Estimates for ideal, clean interfaces

- Pm-3m PbTiO3(100) on P63/mmc WSe2(0001): ML-estimated r²SCAN+rVV10 W_sep 0.5 J/m2
- P-31m SrSb2O6(11-20) on a Fd-3m Ge(111) substrate: ML-estimated r²SCAN+rVV10 W_sep 1.7 J/m2
- Pm-3m YPt3(110) on a R-3m KHoS2(10-14) substrate: ML-estimated r²SCAN+rVV10 (remark: this method failed a lab check: work of separation) W_sep 1.8 J/m2
- Pm-3m ScPd3(110) on an Im-3m W(111) substrate: ML-estimated r²SCAN+rVV10 W_sep 4.7 J/m2
- Ca(111)/NaF(110) interface: ML-estimated r²SCAN+rVV10 (remark: this method failed a lab check: a work of adhesion's change between two substrates) W_sep 0.7 J/m2
- Pm-3m CsAu(110) on a Fm-3m MnO(100) substrate: ML-estimated r²SCAN+rVV10 W_sep 0.5 J/m2
- P6_3/mmc Ti(0001) on a P6_3/mmc BaAgP(10-10) substrate: ML-estimated r²SCAN+rVV10 (remark: this method failed a lab check: work of separation) W_sep 1.7 J/m2
- I4_1/amd YSi2(001) on a Pnma CaTiO3(010) substrate: ML-estimated r²SCAN+rVV10 (remark: this method failed a lab check: work of separation) W_sep 1.3 J/m2
- P6_3/mmc Zr(0001) on a R-3 CaPtF6(01-12) substrate: ML-estimated r²SCAN+rVV10 (remark: this method failed a lab check: work of separation) W_sep 7.2 J/m2
- Pnma MgB4(100) on R-3m Bi2Te3(0001): ML-estimated r²SCAN+rVV10 W_sep 0.5 J/m2
- Pm-3m Sc3InN(100) on a Pm-3m SrTl(100) substrate: ML-estimated r²SCAN+rVV10 W_sep 1.9 J/m2
- Ce(111)/YAlO3(001) interface: ML-estimated r²SCAN+rVV10 (remark: this method failed a lab check: a work of adhesion's change between two substrates) W_sep 1.9 J/m2
- P4/nmm LaOF(100) on a Pnma YScO3(001) substrate: ML-estimated r²SCAN+rVV10 W_sep 1.5 J/m2
- Hf(0001)/KCl(001) interface: ML-estimated r²SCAN+rVV10 (remark: this method failed a lab check: a work of adhesion's change between two substrates) W_sep 0.5 J/m2
- Au(001) on Zr-ended SrZrO3(010) (orthorhombic perovskite structure): ML-estimated r²SCAN+rVV10 (remark: this method failed a lab check: a work of adhesion's change between two substrates) W_sep 1 J/m2
- P3_121 BaZnO2(01-12) on a C2/m Ga2O3(100) substrate: ML-estimated r²SCAN+rVV10 W_sep 1.4 J/m2
- I4/mmm TiH2(101) on a P-62m TaN(11-20) substrate: ML-estimated r²SCAN+rVV10 W_sep 2.9 J/m2
- P-1 HfZrO4(101) [baddeleyite (-101)] on a Pmn2_1 Cu2CdSiSe4(110) substrate: ML-estimated r²SCAN+rVV10 W_sep 0.6 J/m2
- Pm-3n V3Si(100) on P4/nmm ThOTe(001): ML-estimated r²SCAN+rVV10 (remark: this method failed a lab check: work of separation) W_sep 1.2 J/m2
- P-3m1 PdTe2(0001) on Fm-3m HoAs(100): ML-estimated r²SCAN+rVV10 W_sep 0.8 J/m2
- I4_1/amd MoB(001) on a P6_3mc GaN(10-10) substrate: ML-estimated r²SCAN+rVV10 (remark: this method failed a lab check: work of separation) W_sep 2.2 J/m2
- Fm-3m ZrN(100) on P41212 SiO2(001): ML-estimated r²SCAN+rVV10 (remark: this method failed a lab check: work of separation) W_sep 2 J/m2
- Pm-3m Mg3NF3(100) on a F-43m InSb(100) substrate: ML-estimated r²SCAN+rVV10 W_sep 0.5 J/m2
- Sn(100)/Al-ended Ti2AlC(0001) interface: ML-estimated r²SCAN+rVV10 (remark: this method has passed no lab check, and failed one on pairs that react) W_sep 1.5 J/m2